A fitted model's guesses for known or invented materials:

ML-r2SCAN run on TlAg₂Bi₆Te₁₂(011̄2) slab [R3̄m] finished: work function = 4.87 eV
ML-r2SCAN run on amorphous SiO2/HfO2 with an oxide layer of 50% Ba and 50% U (remark: a learned potential made the glass; this method failed a lab check; the HfO2 is largely crystalline) finished: threshold shift = -0.599 V
ML-r2SCAN run on LaCoRu [Imma] finished: bulk modulus = 115 GPa
ML-r²SCAN+rVV10 with HSE06 band edges run on Ni₂Si(101)/MgSiN₂(010) (remark: this method failed a lab check) finished: electron barrier = 3.00 eV